Surrogate-model predictions

When Be on Hf's site next to interstitial F in HfO2 (space group Pca21) is calculated with ML-estimated HSE (remark: shallow levels aren't counted), the E(−/3−) - E_VBM is 2.11 eV.
We ran ML-predicted HSE on In on Al's site next to Na on Al's site in alpha-Al2O3 (space group R-3c) (remark: shallow levels aren't counted) and found that its E(2+/+) - E_VBM is 0.18 eV.
We ran surrogate HSE on a scandium–nitrogen defect pair (Sc_{Ge}–N_{i}) in quartz-type GeO2 (remark: shallow levels aren't counted) and found that its E(+/0) - E_VBM is 2.21 eV.
We ran surrogate HSE on a hafnium–hydrogen defect pair (Hf_{Ga}–H_{i}) in GaN (remark: shallow levels aren't counted) and found that its E(2+/0) - E_VBM is 2.1 eV.
When a sodium–selenium defect pair (Na_{Zn}–Se_{S}) in zinc-blende ZnS (space group #216) is calculated with ML-estimated HSE (remark: shallow levels aren't counted), the E(0/−) - E_VBM is 0.91 eV.
We ran ML-estimated HSE on an iron–manganese defect pair (Fe_{i}–Mn_{i}) in C (space group #227) (remark: shallow levels aren't counted) and found that its E(2+/+) - E_VBM is 2.14 eV.
We ran ML-HSE on La on Hf's site next to Lu on Hf's site in HfZrO4 (space group Pc) (an ordered alloy) (remark: shallow levels aren't counted) and found that its E(2+/+) - E_VBM is 0.44 eV.
When a phosphorus–sodium defect pair (P_{Si}–Na_{i}) in 4H-SiC (space group #186) is calculated with surrogate HSE (remark: shallow levels aren't counted), the E(2+/0) - E_VBM is 2.74 eV.
When a carbon–manganese defect pair (C_{O}–Mn_{Zr}) in m-ZrO2 is calculated with ML-HSE (remark: shallow levels aren't counted), the E(5+/4+) - E_VBM is 1.5 eV.
We ran ML-HSE on a calcium–zinc defect pair (Ca_{La}–Zn_{La}) in hexagonal La2O3 (space group #164) (remark: shallow levels aren't counted) and found that its E(+/0) - E_VBM is 0.79 eV.
We ran ML-estimated HSE on a fluorine–tantalum defect pair (F_{O}–Ta_{Hf}) in HfSiO4 (space group #141) (remark: shallow levels aren't counted) and found that its E(2+/+) - E_VBM is 4.3 eV.
We ran ML-estimated HSE on a cadmium–vacancy defect pair (Cd_{Si}–v_{Si}) in low quartz (SiO2) (remark: shallow levels aren't counted) and found that its E(2+/+) - E_VBM is 0.2 eV.
We ran estimated HSE on Ag on Ge's site next to S on Ge's site in diamond-cubic Ge (space group Fd-3m) (remark: shallow levels aren't counted) and found that its E(+/0) - E_VBM is 0.15 eV.
We ran surrogate HSE on a hafnium–sodium defect pair (Hf_{Mg}–Na_{Mg}) in MgO (remark: shallow levels aren't counted) and found that its E(+/0) - E_VBM is 5.67 eV.
When Be on Al's site next to Fe on Al's site in wurtzite AlN (space group P63mc) is calculated with ML-HSE (remark: shallow levels aren't counted), the E(−/2−) - E_VBM is 3.94 eV.
When a carbon–strontium defect pair (C_{Si}–Sr_{Si}) in Si is calculated with estimated HSE (remark: shallow levels aren't counted), the E(−/2−) - E_VBM is 1.13 eV.
When a scandium–titanium defect pair (Sc_{Si}–Ti_{Zr}) in zircon (ZrSiO4) is calculated with surrogate HSE (remark: shallow levels aren't counted), the E(2−/3−) - E_VBM is 6.4 eV.